Output of a DFT surrogate (not first-principles results).

We ran ML-r²SCAN on Na2KHfOF5 (space group I4mm) and found that its E$_{form}$ (SOC) is -3.35 eV per atom.
When BiTl$_{3}$S$_{6}$ (space group P3$_{2}$21) is calculated with ML-r²SCAN+rVV10, the E$_{form}$ (SOC) is -0.25 eV per atom.
When ScCuAuZn (space group F-43m) is calculated with ML-r²SCAN, the E$_{form}$ (SOC) is -0.46 eV per atom.
When Fr$_{6}$Cs$_{4}$Nb$_{3}$V$_{2}$I$_{5}$Br$_{25}$ (space group P-1) is calculated with ML-r²SCAN+rVV10, the E$_{form}$ (SOC) is -1.47 eV per atom.
We ran ML-r²SCAN on Nb3MoN6 (space group P21/m) and found that its E$_{form}$ (SOC) is -0.90 eV per atom.
We ran ML-r²SCAN+rVV10 on ScInPd$_{2}$F$_{10}$ (space group C2/c) and found that its E$_{form}$ (SOC) is -2.59 eV per atom.
We ran ML-r²SCAN on In$_{7}$Bi$_{3}$Sb$_{3}$ (space group Fmmm) and found that its E$_{form}$ (SOC) is -0.01 eV per atom.
When YTa3Zn11Si4 (space group Pm) is calculated with ML-r²SCAN, the E$_{form}$ (SOC) is -0.21 eV per atom.
We ran ML-r²SCAN on Mg$_{2}$PN$_{3}$ (space group P622) and found that its E$_{form}$ (SOC) is -1.05 eV per atom.
We ran ML-r²SCAN on TaCoNb (space group I4mm) and found that its E$_{form}$ (SOC) is -0.07 eV per atom.
We ran ML-r²SCAN+rVV10 on K2ThI2Cl4 (space group I4/mmm) and found that its E$_{form}$ (SOC) is -2.18 eV per atom.
We ran ML-r²SCAN on CePtSn (space group Pnma) and found that its E$_{form}$ (SOC) is -1.09 eV per atom.
We ran ML-r²SCAN on VAlRhIr (space group Pmmm) and found that its E$_{form}$ (SOC) is -0.77 eV per atom.
We ran ML-r²SCAN+rVV10 on KTl$_{2}$In$_{3}$Ga$_{4}$Sb$_{2}$Cl$_{24}$ (space group P1) and found that its E$_{form}$ (SOC) is -1.32 eV per atom.
We ran ML-r²SCAN on Ba3Ag4Sn8 (space group C2/m) and found that its E$_{form}$ (SOC) is -0.38 eV per atom.
We ran ML-r²SCAN on Cs$_{2}$SbF$_{5}$ (space group Cmcm) and found that its E$_{form}$ (SOC) is -2.84 eV per atom.